Values estimated by a neural network for materials that may not exist.

Task: estimate the ML-r2SCAN+rVV10 with HSE06 band edges result for C2/c NdNbO4(110) on P3221 SiO2(01-11) (remark: 4f levels left out).
Answer: ΔEv (NdNbO4 relative to SiO2) 1.23 eV

Q: What does ML-r2SCAN+rVV10 with HSE06 band edges give for the KN3(001)/CdZnTe2(001) [zincblende (100)] heterointerface?
A: The ΔEv (KN3 relative to CdZnTe2) is -1.98 eV.

Task: estimate the ML-r2SCAN+rVV10 with HSE06 band edges result for the ScAlN2(110) [wurtzite (10-10)]/AlGa3N4(010) [wurtzite (11-20)] heterointerface, fit 2.
Answer: ΔEv (ScAlN2 relative to AlGa3N4) -0.17 eV

Task: estimate the ML-r2SCAN+rVV10 with HSE06 band edges result for the Sb2Te3(0001)/MgNb2O6(010) heterointerface.
Answer: ΔEv (Sb2Te3 relative to MgNb2O6) 3.39 eV

Task: estimate the ML-r2SCAN+rVV10 with HSE06 band edges result for the tetragonal GeO2(110)/BaCu2O2(001) heterointerface.
Answer: ΔEv (GeO2 relative to BaCu2O2) -3.06 eV

Task: estimate the ML-r2SCAN+rVV10 with HSE06 band edges result for R-3c IrF3(0001) on P63/mmc WSe2(0001).
Answer: ΔEv (IrF3 relative to WSe2) -0.42 eV

Task: estimate the ML-r2SCAN+rVV10 with HSE06 band edges result for the PbSe(100)/SrAgP(10-10) heterointerface.
Answer: ΔEv (PbSe relative to SrAgP) -0.90 eV

Task: estimate the ML-r2SCAN+rVV10 with HSE06 band edges result for the ThOTe(001)/WSe2(0001) heterointerface.
Answer: ΔEv (ThOTe relative to WSe2) -0.40 eV

Task: estimate the ML-r2SCAN+rVV10 with HSE06 band edges result for the KMgF3(100)/AlF3(10-14) heterointerface.
Answer: ΔEv (KMgF3 relative to AlF3) 2.07 eV

Task: estimate the ML-r2SCAN+rVV10 with HSE06 band edges result for the KI(100)/MgV2O6(001) heterointerface.
Answer: ΔEv (KI relative to MgV2O6) 1.56 eV

Q: What does ML-r2SCAN+rVV10 with HSE06 band edges give for the BaCu2S2(100)/trigonal SiO2(10-10) heterointerface?
A: The ΔEv (BaCu2S2 relative to SiO2) is 4.05 eV.

Q: What does ML-r2SCAN+rVV10 with HSE06 band edges give for the GaAs(110)/TeO2(110) heterointerface?
A: The ΔEv (GaAs relative to TeO2) is 2.00 eV.

Q: What does ML-r2SCAN+rVV10 with HSE06 band edges give for the La3TaO7(100)/PbZrO3(100) heterointerface?
A: The ΔEv (La3TaO7 relative to PbZrO3) is -0.59 eV.

Task: estimate the ML-r2SCAN+rVV10 with HSE06 band edges result for the tetragonal GeO2(100)/CaMg2Sb2(0001) heterointerface.
Answer: ΔEv (GeO2 relative to CaMg2Sb2) -3.94 eV

Q: What does ML-r2SCAN+rVV10 with HSE06 band edges give for the CaS(100)/Pb2CScO6(110) (I4mm) [perovskite (100)] heterointerface?
A: The ΔEv (CaS relative to Pb2CScO6) is 0.83 eV.

Task: estimate the ML-r2SCAN+rVV10 with HSE06 band edges result for the CdF2(110)/cubic C(111) heterointerface.
Answer: ΔEv (CdF2 relative to C) -1.51 eV

Task: estimate the ML-r2SCAN+rVV10 with HSE06 band edges result for P63/mmc SrCuAs(10-10) on I4/mmm SnF4(001).
Answer: ΔEv (SrCuAs relative to SnF4) 5.55 eV

Q: What does ML-r2SCAN+rVV10 with HSE06 band edges give for the Cu2O(110)/BAs(111)B heterointerface?
A: The ΔEv (Cu2O relative to BAs) is -0.81 eV.

Q: What does ML-r2SCAN+rVV10 with HSE06 band edges give for the Zn2SnO4(010) [spinel (110)]/CdGeAs2(110) heterointerface?
A: The ΔEv (Zn2SnO4 relative to CdGeAs2) is -2.20 eV.

Q: What does ML-r2SCAN+rVV10 with HSE06 band edges give for the InSe(0001) (P63/mmc)/t-HfO2(100) heterointerface, fit 3?
A: The ΔEv (InSe relative to HfO2) is 1.23 eV.

Q: What does ML-r2SCAN+rVV10 with HSE06 band edges give for the SrF2(111)/Si(111) heterointerface, fit 2?
A: The ΔEv (SrF2 relative to Si) is -5.84 eV.

Task: estimate the ML-r2SCAN+rVV10 with HSE06 band edges result for the ZnSb2O6(100)/Sr2NBr(0001) heterointerface, fit 2.
Answer: ΔEv (ZnSb2O6 relative to Sr2NBr) -2.53 eV

Task: estimate the ML-r2SCAN+rVV10 with HSE06 band edges result for the InSb(110)/ZnSiAs2(101) heterointerface, fit 2.
Answer: ΔEv (InSb relative to ZnSiAs2) 0.38 eV

Q: What does ML-r2SCAN+rVV10 with HSE06 band edges give for R-3m SrCeN2(10-14) on Fm-3m Mg2Si(110)?
A: The ΔEv (SrCeN2 relative to Mg2Si) is -1.34 eV.